Throughout this document, values are a machine-learned model's estimates of what the named functional would produce, not calculations or measurements. Some random noise has been added.

Using ML-predicted HSE06, we find that the defect-pair binding energy for an adsorbed Li atom adjacent to substitutional F on the Se site in monolayer MoSe2 (remark: all defects neutral) is about 1.55 eV.
Using ML-predicted HSE06, we find that the complex binding energy (sum of the two neutral formation energies minus that of the neutral pair) for the Al vacancy and Si on the La sublattice in adjacent positions in the rhombohedral LaAlO3 lattice is 7.4 eV.
Modelling the P_Se substitutional defect next to the Li-on-Mo substitution in monolayer MoSe2 with ML-predicted HSE06, one finds that the defect binding energy (pair and separate parts all uncharged, positive means bound) is about 0.2 eV.
We report the ML-predicted HSE06 binding energy (separated minus paired, all defects neutral) for Na at an interstitial site paired with one Ge atom in place of a host Al atom at nearest-neighbour distance in AlAs as 0.0 eV.
